Properties predicted by machine learning for materials that may not exist

CrZrNbO6 (P42nm) | ML-r2SCAN+U | vibrational free energy F_vib at T = 50 K 70.4 meV atom⁻¹
AlNiCa (Pnma, no. 62) | ML-DFT (r2SCAN) | maximum plasma frequency 4.87 eV
TaN-terminated ε-Fe2N-structured Ta₂N (1̄21̄1)/Pb (111) interface | ML-r2SCAN+rVV10 (remark: this method failed a lab check) | work of adhesion (capped at twice the metal surface energy) 0.92 J m⁻²
CoAu5Zn6 (C2/m) | ML-DFT (r2SCAN) | luminous transmittance of a 10 nm thick film 22.5 %
Zn₃B₂O₆ (R3̄c, no. 167), at 300 K | ML-r2SCAN+rVV10 | percentage contribution of tunneling to thermal conductivity 13.7
CrNb2Au (Cmcm) | ML-DFT (r2SCAN) | ε″(633 nm) 30.1
CuBaN (P2₁3, no. 198) | ML-r2SCAN shifted to the HSE06 gap | ideal solar cell efficiency for a 0.5 μm thick absorber with direct absorption only 31.0 %
Ti2IrTl (I4/mmm) | ML-DFT (r2SCAN) | maximum atomic magnetic moment μ_max 0.60 μ_B
FeYBa₃O₆ (101̄1) surface (R3̄c, no. 167), from the bulk band edges | ML-r2SCAN+U | electron affinity χ 1.56 eV
Y₂Sr₅AsSe₆S (P6₃mc, no. 186) | ML-DFT (r2SCAN) | elastic tensor component C12 31 GPa
Ag₂GeS₃ (Imm2, no. 44) | ML-r2SCAN+rVV10 | elastic tensor component C13 53 GPa
NaCa2IO6 (P21/c) | ML-DFT (r2SCAN) | maximum ωLO(Γ) 763 cm^-1